Approximate values from a learned model for materials that may not exist (not simulated directly):

rhombohedral Na<sub>4</sub>BiIn<sub>3</sub>S<sub>8</sub> (sodium bismuth indium sulfide) [R-3m] | ML-r2SCAN | hole mass: 1.0 m_e
orthorhombic Si<sub>3</sub>BSb<sub>4</sub>Pt<sub>2</sub>Rh<sub>6</sub> [Imm2] | ML-r2SCAN+rVV10 | shear modulus: 68 GPa
amorphous Ta35Zr34Hf31 oxide | ML-r2SCAN (remark: a learned potential made the glass) | static dielectric constant: 20
ML arsenene on a W(110) electrode | ML-r2SCAN+rVV10 with HSE06 band edges (remark: this method failed a lab check) | electron barrier: 0.9 eV
tetragonal Ga<sub>2</sub>SiSe [I-42d] | ML-HSEsol | electronic permittivity: 10
TlCr5S8 [C2/m] | ML-r2SCAN | hole mass: 2.0 m_e
triclinic Na<sub>2</sub>NbSe<sub>3</sub> (sodium niobium selenide) [P-1] | ML-r2SCAN+rVV10 | hole mass: 4 m_e
orthorhombic Hf<sub>3</sub>In<sub>3</sub>SiB<sub>5</sub> [Pmma] | ML-r2SCAN | estimated band gap: 0.0 eV
orthorhombic Ca<sub>3</sub>WN<sub>4</sub> (calcium tungsten nitride) [Pnma] | ML-r2SCAN | mean electron effective mass: 1.3 electron masses
La0.5Bi0.5ScO3/KTaO3 on La0.5Y0.5ScO3(001) | an ML model of a dielectric-dependent hybrid+SOC (remark: this method failed a lab check) | electron barrier from the first layer into the second: -1.0 eV
monoclinic MgMn<sub>5</sub>O<sub>6</sub> (magnesium manganese oxide) [P2<sub>1</sub>] | ML-HSE06 | estimated band gap: 2.3 eV
monoclinic Ba<sub>2</sub>SnTe<sub>2</sub>S<sub>2</sub> [P2<sub>1</sub>/m] | ML-r2SCAN+rVV10, without spin-orbit coupling, averaged at 300 K, over all directions | mean hole mass: 0.5 mₑ
amorphous Ta<sub>2</sub>O<sub>5</sub>–ZrO<sub>2</sub>–SiO<sub>2</sub> (66.7 mol% Ta<sub>2</sub>O<sub>5</sub>, 21.7 mol% ZrO<sub>2</sub>, 11.7 mol% SiO<sub>2</sub>) | ML-r2SCAN+rVV10 (remark: a learned potential made the glass) | formation energy: -3.1 eV/atom
monoclinic Cd<sub>2</sub>ZnI<sub>6</sub> (cadmium zinc iodide) [P2<sub>1</sub>/c], (11-1) face | ML-r2SCAN | ionization potential: 6.4 eV
monoclinic PbNi<sub>7</sub>B<sub>16</sub>O<sub>32</sub> [C2] | ML-r2SCAN+U+rVV10 | bulk modulus: 189 GPa
monolayer WS2 on NiAl(110) | ML-r2SCAN+rVV10 | unrelaxed work of separation: 0.6 J/m²